A fitted model's guesses for known or invented materials:

| Crystal | Space group | Functional | Hole mass [m_e] |
|---|---|---|---|
| As8Co4MgO28 | P1, #1 | ML-r²SCAN+U | 16.1 |
| strontium thallium phosphide SrTlP | P2_1/m, #11 | ML-DFT-r2SCAN | 0.44 |
| Fe2TeSe2 | Cc | ML-r²SCAN+rVV10 | 1.45 |
| H2SiCO | Cmc2_1, #36 | ML-r²SCAN+rVV10 | 1.90 |
| Ca7Ir2O20Sr6V2 | P1, #1 | ML-DFT-r2SCAN | 10.0 |
| GaSbSeS2 | Cmc21 | ML-DFT-r2SCAN | 0.89 |
| HoO4Sb | P-1, #2 | ML-DFT-r2SCAN | 6.8 |
| Ca6Ge3S15Sb2 | C2/m, #12 | ML-r²SCAN+rVV10 | 2.64 |
| CaMoO4·H2O | P-1, #2 | ML-DFT-r2SCAN | 9.5 |
| KS5SbSi | P-1, #2 | ML-DFT-r2SCAN | 2.16 |
| B2CoO6Y | C2, #5 | ML-r²SCAN+U | 3.8 |
| K4NpVIn2Br12 | Cc | ML-r²SCAN+U+rVV10 | 5.9 |
| NaCoF4 | P21/c | ML-r²SCAN+U | 17.5 |
| C16H20Se2 | C222_1, #20 | ML-r²SCAN+rVV10 | 5.0 |
| RbNa2ScS3 | P213 | ML-r²SCAN+rVV10 | 4.6 |
| C6H6Cl2KNO3S | P2_1/c, #14 | ML-r²SCAN+rVV10 | 10.0 |